the interface between Ca3Ti and Al2O3 was studied in ML-r2SCAN meta-GGA (remark: a learned potential made the glass; this method failed a lab check), where its effective work function equals 3.3 eV. Ba3CdFe2Si4O14 [Cm] (at 300 K) was studied in ML-r2SCAN meta-GGA, where its isotopically pure lattice thermal conductivity equals 1.6 W/(m K). Within ML-r2SCAN meta-GGA, Sn(OH)Br [No. 143] (remark: without LO-TO splitting) is found to have a highest zone-center phonon of 3624 cm⁻¹. RbCeZnTe3 [No. 63] was studied in ML-HSE06 hybrid DFT, where its estimated band gap equals 2.5 eV. Within ML-r2SCAN, quasi-harmonic to first order, Ca2Mn3O8 [R-3m] is found to have a mean linear thermal expansion at 300 K by r2SCAN of 6 10⁻⁶/K. Within ML-r2SCAN+rVV10, silver bismuth sulphide [No. 123] is found to have a shear modulus of 24 GPa. Within ML-r2SCAN+rVV10, the (314) surface of BaAu2Ga2 [I4/mmm] is found to have a work function of 3.3 eV. A (010) slab of arsenious oxide [No. 2] was studied in ML-r2SCAN+rVV10, where its surface energy equals 0.2 J/m². Within ML-HSE06 + SOC, the In0.1875Ga0.8125As/Al0.625Ga0.375As0.75Sb0.25 interface grown on In0.25Al0.75As(001) (remark: this method failed a lab check) is found to have an electron barrier from the first layer into the second of 0.7 eV. Within ML-r2SCAN meta-GGA, CoAl6Ge2 [No. 189] is found to have a phonon-limited resistivity at 300 K of 15 μΩ cm. Oxygen diffusion via vacancies in Ba2CdO3 [No. 15] (ion charge: -2, path: the easiest) was studied in ML-r2SCAN on a learned potential's paths, where its migration barrier equals 0.5 eV. A hydrogen interstitial defect in yttrium vanadate [No. 63] was studied in ML-HSE06 hybrid DFT (remark: further charges may be stable), where its transition level above valence band (+1/0) equals 3.3 eV. Within ML-DD-RSH-CAM, substitutional nickel on the sodium site in sodium monosulfide [No. 225] (remark: further charges may be stable) is found to have a transition level above valence band (+1/0) of 3.6 eV. Within ML-r2SCAN meta-GGA, VMoNiIr [No. 47] is found to have an estimated band gap of 0.0 eV. Within ML-r2SCAN meta-GGA, Ti2Ge3Si [Pmma] is found to have a mean linear thermal expansion at 300 K of 11 ppm/K. a-Si0.43Y0.3Mg0.27O1.58 was studied in ML-r2SCAN meta-GGA (remark: a learned potential made the glass), where its formation energy equals -3.2 eV/atom. Within an ML model of a dielectric-dependent hybrid + SOC, Ba0.5Ca0.5SnO3/LaAl0.5Y0.5O3 on PbZr0.5Hf0.5O3(001) (remark: this method failed a lab check) is found to have an electron barrier from the first layer into the second of 3.4 eV. Within ML-r2SCAN meta-GGA, a neutral nitrogen vacancy in LaCr2N3 [No. 164] (N-rich) is found to have a formation energy of 1.7 eV. Within ML-r2SCAN+rVV10, Mg3Ti2GeTe3O18 [No. 2] is found to have a bulk modulus of 147 GPa. Within ML-r2SCAN+rVV10, a-Al0.5Si0.29Y0.12Ca0.09O1.6 (remark: a learned potential made the glass) is found to have a density of 3.1 g/cm³. Within ML-r2SCAN meta-GGA, a (310) slab of VZr2 [No. 22] is found to have a surface energy of 1.8 J/m². V2MnFeNi2Al2 [No. 115] was studied in ML-r2SCAN meta-GGA, where its estimated band gap equals 0.0 eV. Ga4N2Te2S [C2/m] was studied in ML-r2SCAN meta-GGA, where its electronic permittivity equals 8.0. Within ML-HSE06 hybrid DFT, a (010) slab of KNa10P5I8 [No. 9] (from the bulk band edges) is found to have an ionization energy of 4.7 eV.